Properties predicted by machine learning for real and hypothetical materials (not simulated directly):

## CsRb3Sc3BiCl16 [C2/c]
ML-r2SCAN+rVV10 results
predicted least direct gap with spin-orbit coupling: 3.65 eV

## Cs2K2Rb2Li3Br9 [Cmmm]
ML-HSE06 results
predicted least direct gap with spin-orbit coupling: 5.36 eV

## TaFeRuAl [F-43m]
ML-r2SCAN results
predicted least direct gap with spin-orbit coupling: 0.45 eV

## Na2AsSe2 [P2_12_12_1]
ML-HSE06 results
predicted least direct gap with spin-orbit coupling: 2.25 eV

## MgSe [F-43m]
ML-HSE06 results
predicted least direct gap with spin-orbit coupling: 3.60 eV

## Rb5BiO5 [C2/c]
ML-r2SCAN results
predicted least direct gap with spin-orbit coupling: 1.71 eV

## Pr3WO6I3 [P63/m]
ML-r2SCAN results
remark: 4f levels left out
predicted least direct gap with spin-orbit coupling: 2.08 eV

## CsLiThO3 [Cmcm]
ML-HSE06 results
predicted least direct gap with spin-orbit coupling: 5.22 eV

## K3AlBi2 [Ibam]
ML-HSE06 results
predicted least direct gap with spin-orbit coupling: 0.36 eV

## C10H16Ag2I4N4 [P-1]
ML-r2SCAN+rVV10 results
predicted least direct gap with spin-orbit coupling: 2.90 eV

## LiNbCSe [R-3m]
ML-r2SCAN results
predicted least direct gap with spin-orbit coupling: 0.74 eV

## NaH5I2O6F4 [P21/c]
ML-HSE06 results
predicted least direct gap with spin-orbit coupling: 5.49 eV